ML-DFT (r2SCAN) predicts that hexagonal AgGdSn (P63mc) has a logarithmic volume derivative of the magnetic moment of 0.01.
ML-DFT (r2SCAN) predicts that cubic ScCoRhSn (F-43m) has a logarithmic volume derivative of the magnetic moment of 0.94.
ML-r2SCAN+rVV10 predicts that monoclinic C9H15GdO12 (Cc) has a logarithmic volume derivative of the magnetic moment of -0.02.
ML-r2SCAN+U predicts that triclinic ZrVCr2PWO12 (P-1) has a logarithmic volume derivative of the magnetic moment of 0.17.
ML-DFT (r2SCAN) predicts that CeGaCr4Se8 (F-43m) has a logarithmic volume derivative of the magnetic moment of 0.47.
ML-DFT (r2SCAN) gives rhombohedral Ba3CaLa2Cu6S13 (R3m) a logarithmic volume derivative of the magnetic moment of 0.97.
ML-r2SCAN+rVV10 predicts that monoclinic Ba3Y9Ni3Te5Ru (Cc) has a logarithmic volume derivative of the magnetic moment of 2.16.
ML-r2SCAN+U predicts that monoclinic MnCrF4 (P21/c) has a logarithmic volume derivative of the magnetic moment of 0.06.
ML-DFT (r2SCAN) gives hexagonal Sn2CoAl3 (P63/mmc) a logarithmic volume derivative of the magnetic moment of 5.27.
ML-r2SCAN+rVV10 gives tetragonal Al2CoAg6Au3Se12 (I-4) a logarithmic volume derivative of the magnetic moment of 0.44.
ML-r2SCAN+U gives orthorhombic MgCo2Mn2O8 (Imm2) a logarithmic volume derivative of the magnetic moment of 0.48.
ML-DFT (r2SCAN) predicts that tetragonal Zr2MnPd9 (P4/mmm) has a logarithmic volume derivative of the magnetic moment of 0.22.